Estimated by a model fitted to DFT

formula, method, remark, result
hexagonal ZnS (10-10) [4H polytype] on AlNbO4 (001), ML-predicted r2SCAN+rVV10, -, interface separation energy 0.52 J/m2
NiB (010) on Fe (111), ML-predicted r2SCAN+rVV10, -, interface separation energy 4.1 J/m2
PbCl2 (001) on KCl (100), ML-predicted r2SCAN+rVV10, -, interface separation energy 0.27 J/m2
I4/mcm CuAl2(101) on Fm-3m Co(100), ML-predicted r2SCAN+rVV10, -, interface separation energy 3.66 J/m2
LaGa2 (10-12) on VIr3 (100), ML-predicted r2SCAN+rVV10, -, interface separation energy 3.67 J/m2
Pna21 ZnSiN2(100) on Pnma Ca2Ge(011), ML-predicted r2SCAN+rVV10, -, interface separation energy 1.93 J/m2
Sb2Te3 (0001) on GeSe (001), ML-predicted r2SCAN+rVV10, -, interface separation energy 0.25 J/m2
LaBi (100) on LiRhO2 (10-14), ML-predicted r2SCAN+rVV10, this method failed a lab check: work of separation, interface separation energy 1.74 J/m2
MoSi2 (101) on Ti3Al (10-10), ML-predicted r2SCAN+rVV10, -, interface separation energy 4.11 J/m2
Al(001) on B-ended MgB2(10−14) (aluminium diboride structure), ML-predicted r2SCAN+rVV10, "this method has passed no lab check, and failed one on pairs that react", work of interfacial separation per unit area 1.77 J/m2
HfSi (001) on Os (10-11), ML-predicted r2SCAN+rVV10, -, interface separation energy 4.61 J/m2
Fd-3m SrPd2(111) on P-62m Pd2Si(11-21), ML-predicted r2SCAN+rVV10, -, interface separation energy 2.38 J/m2
Sr (111) on a ZrC (110) (rock salt type) substrate, ML-predicted r2SCAN+rVV10, "this method has passed no lab check, and failed one on pairs that react", work of interfacial separation per unit area 2.39 J/m2
Tl (0001) on a HfO2 (100) (polar orthorhombic hafnia structure) substrate, ML-predicted r2SCAN+rVV10, this method failed a lab check: a work of adhesion's change between two substrates, work of interfacial separation per unit area 0.54 J/m2
AgMg(110) on Ta2B(101) (CuAl2 structure), ML-predicted r2SCAN+rVV10, "this method has passed no lab check, and failed one on pairs that react", work of interfacial separation per unit area 2.8 J/m2
Nb (100) on Th (110), ML-predicted r2SCAN+rVV10, -, interface separation energy 3.01 J/m2
HoS (100) on SiC (100) [F-43m], ML-predicted r2SCAN+rVV10, this method failed a lab check: work of separation, interface separation energy 2.51 J/m2
ZrW2 (100) on Sr3BiN (110), ML-predicted r2SCAN+rVV10, this method failed a lab check: work of separation, interface separation energy 1.68 J/m2
Hf3AlN (001) on MnSb (10-10), ML-predicted r2SCAN+rVV10, -, interface separation energy 2.47 J/m2
NdSb (100) on InTaO4 (010), ML-predicted r2SCAN+rVV10, this method failed a lab check: work of separation, interface separation energy 1.14 J/m2
F-43m GaP(111)A on Pnma GeSe(100), ML-predicted r2SCAN+rVV10, -, interface separation energy 0.72 J/m2
Ni2Ge (100) on Cd (10-10), ML-predicted r2SCAN+rVV10, -, interface separation energy 1.98 J/m2
ScB12 (110) on RbSmO2 (10-14), ML-predicted r2SCAN+rVV10, this method failed a lab check: work of separation, interface separation energy 1.59 J/m2
Cs2PbCl6 (111) on BiI3 (0001), ML-predicted r2SCAN+rVV10, -, interface separation energy 0.17 J/m2